Machine-learning estimates for possibly hypothetical materials (not calculations)

* MoO3 [Pbcn], (110) surface, from the bulk band edges: ML-DFT-HSE06 valence band maximum below the vacuum level 9.2 eV